# Predictions of a model fitted to DFT for possibly hypothetical materials (not first-principles results)

[ML-r2SCAN meta-GGA] Ge6Co5 (space group Immm): imaginary part of the interband dielectric function at 3 eV = 14
[ML-r2SCAN meta-GGA] La8Ir3CS20 (space group I212121, orthorhombic): imaginary part of the interband dielectric function at 3 eV = 5.5